ML estimates for real and hypothetical materials (not first-principles results):

## amorphous Si72Cu19Ti9 oxide
ML-r2SCAN meta-GGA results
remark: a learned potential made the glass
predicted gap with tail states: 3.3 eV

## amorphous Si78Mg15Ti7 oxide
ML-HSE06 hybrid DFT results
remark: a learned potential made the glass
predicted gap with tail states: 4.6 eV

## amorphous Si₀.₅₅Al₀.₄₅O₀.₉₂₅N₀.₅₆₇
ML-HSE06 hybrid DFT results
remark: a learned potential made the glass
predicted gap with tail states: 4.4 eV

## amorphous Ge₃₈Sb₁₃S₄₉
ML-r2SCAN+D3 results
remark: a learned potential made the glass
predicted gap without tail states: 1.5 eV

## amorphous Sb52Mg45Ti3 oxide
ML-HSE06 hybrid DFT results
remark: a learned potential made the glass
predicted gap with tail states: 3.9 eV

## amorphous Ge₃₄Si₁₇S₄₉
ML-r2SCAN+D3 results
remark: a learned potential made the glass
predicted gap without tail states: 1.8 eV

## amorphous Ge₂₈Si₁₂Se₁₁S₄₉
ML-r2SCAN+D3 results
remark: a learned potential made the glass
predicted gap without tail states: 2.2 eV

## amorphous Si57Mg37Sc6 oxide
ML-HSE06 hybrid DFT results
remark: a learned potential made the glass
predicted gap with tail states: 5.6 eV

## amorphous Al53As47 oxide
ML-HSE06 hybrid DFT results
remark: a learned potential made the glass
predicted gap with tail states: 4.8 eV

## amorphous Ge7Te88Se5
ML-HSE06 hybrid DFT results
remark: a learned potential made the glass
predicted gap without tail states: 1.2 eV

## amorphous Ge₁₆As₁₃Te₄₉Se₂₂
ML-r2SCAN+D3 results
remark: a learned potential made the glass
predicted gap without tail states: 1.1 eV

## amorphous 42SiO₂·38TiO₂·20MgO
ML-r2SCAN meta-GGA results
remark: a learned potential made the glass
predicted gap with tail states: 3.1 eV